Estimated by a model fitted to DFT

Calculations on tetragonal Pt3Ge(112)/L12 VIr3(110) with estimated r²SCAN+rVV10 yield a work of separation of 4.44 J/m².
Calculations on P212121 BeO2H2(101) on F-43m CdTe(111)B with estimated r²SCAN+rVV10 yield a work of separation of 0.45 J/m².
Calculations on cubic PdCu3(111)/cubic PbSe(100) with estimated r²SCAN+rVV10 (remark: this method failed a lab check: work of separation) yield a work of separation of 1.44 J/m².
Calculations on C15 ScNi2(110)/Heusler Co2MnGe(110) with estimated r²SCAN+rVV10 yield a work of separation of 4.08 J/m².
Calculations on hexagonal Ru2B3(10-12)/bcc K(110) with estimated r²SCAN+rVV10 yield a work of separation of 1.45 J/m².
Calculations on fcc Au(110)/hexagonal TiB2(0001) with estimated r²SCAN+rVV10 yield a work of separation of 4.4 J/m².
With estimated r²SCAN+rVV10, we obtain for rutile IrO2(100)/CrB-type TaB(010) a work of separation of 5.79 J/m².
With estimated r²SCAN+rVV10, we obtain for cubic LaN(100)/orthorhombic La3TaO7(001) a work of separation of 1.96 J/m².
With estimated r²SCAN+rVV10, we obtain for hexagonal ZnO(10-10)/cubic ScN(100) a work of separation of 1.42 J/m².
With estimated r²SCAN+rVV10, we obtain for orthorhombic Mo2C(111)/cubic RuGe(100) (remark: this method failed a lab check: work of separation) a work of separation of 3.87 J/m².
With estimated r²SCAN+rVV10, we obtain for tetragonal Ti3Ge(101)/rhombohedral RbLuO2(0001) (remark: this method failed a lab check: work of separation) a work of separation of 0.43 J/m².
Calculations on tetragonal CoPt(001)/stannite Ag2ZnSnS4(001) with estimated r²SCAN+rVV10 (remark: this method failed a lab check: work of separation) yield a work of separation of 2.75 J/m².
Calculations on Im-3m W(100) on R-3m RbLuSe2(11-20) with estimated r²SCAN+rVV10 (remark: this method failed a lab check: work of separation) yield a work of separation of 1.37 J/m².
With estimated r²SCAN+rVV10, we obtain for L12 VRh3(111)/cubic SrF2(111) (remark: this method failed a lab check: work of separation) a work of separation of 0.72 J/m².
Calculations on P63/mmc Er(0001) on P63/mmc Ta3AlC2(0001) with estimated r²SCAN+rVV10 yield a work of separation of 3.76 J/m².
Calculations on orthorhombic PtGe(001)/hexagonal YGa2(10-11) with estimated r²SCAN+rVV10 yield a work of separation of 2.15 J/m².
With estimated r²SCAN+rVV10, we obtain for hexagonal CrSb(10-10)/hexagonal Ru(0001) a work of separation of 3.08 J/m².
Calculations on L12 ScRh3(110)/orthorhombic Ru2Si(100) with estimated r²SCAN+rVV10 yield a work of separation of 5.05 J/m².
Calculations on I-43d Y2C3(100) on P4/mmm Ba2Nb5O9(001) with estimated r²SCAN+rVV10 yield a work of separation of 1.9 J/m².
Calculations on tetragonal TiAl(001)/cubic ZnS(110) with estimated r²SCAN+rVV10 (remark: this method failed a lab check: work of separation) yield a work of separation of 2.81 J/m².
With estimated r²SCAN+rVV10, we obtain for D03 Fe3Al(100)/cubic RuAl(110) a work of separation of 3.91 J/m².
With estimated r²SCAN+rVV10, we obtain for fluorite-structured CoSi2(110) with an AgMg(110) overlayer (remark: this method has passed no lab check, and failed one on pairs that react) a work of separation of 2.27 J/m².
With estimated r²SCAN+rVV10, we obtain for cubic TmMg(100)/cubic ScAl3(100) a work of separation of 2.52 J/m².
Calculations on Rh(001) on Al2SiO5(001) (andalusite structure) with estimated r²SCAN+rVV10 (remark: this method failed a lab check: a work of adhesion's change between two substrates) yield a work of separation of 1.21 J/m².
With estimated r²SCAN+rVV10, we obtain for cubic TaC(100)/tetragonal CoSn2(101) a work of separation of 1.38 J/m².
Calculations on L21 Co2MnAl(100)/hexagonal Zr(0001) with estimated r²SCAN+rVV10 yield a work of separation of 4.46 J/m².
Calculations on trigonal Ta2C(0001)/cubic Sc3InN(111) with estimated r²SCAN+rVV10 yield a work of separation of 4.45 J/m².
With estimated r²SCAN+rVV10, we obtain for pyrochlore Bi2Ir2O7(111)/cubic GeTe(111) (remark: this method failed a lab check: work of separation) a work of separation of 1.34 J/m².
With estimated r²SCAN+rVV10, we obtain for tetragonal FePd(101)/rhombohedral NaLuS2(0001) (remark: this method failed a lab check: work of separation) a work of separation of 0.62 J/m².
With estimated r²SCAN+rVV10, we obtain for Fd-3m ScNi2(111) on P63/mmc Tc(10-11) a work of separation of 4.76 J/m².
Calculations on L21 Co2FeAl(100)/rhombohedral Sr3P2O8(0001) with estimated r²SCAN+rVV10 (remark: this method failed a lab check: work of separation) yield a work of separation of 0.64 J/m².
With estimated r²SCAN+rVV10, we obtain for orthorhombic LaRh(010)/orthorhombic YSi(010) a work of separation of 2.01 J/m².